Estimates, from a fitted model

Columns: ML-estimated formation enthalpy [eV/atom]; ML-estimated bulk modulus [GPa]
K$_8$Cr$_6$Bi$_2$O$_{25}$: -1.9 32.1
Na$_3$EuFe$_2$O$_6$: -2.1 95
PdAl$_2$Ni: -0.76 160
K2TiGeO5: -2.5 66
NbSbO: -1.4 146
SmCd$_3$: -0.35 59
Fe$_{2.1}$Co$_{0.9}$Mo: -0.01 204
Tm$_3$Cu$_2$O$_3$F$_7$: -3.4 102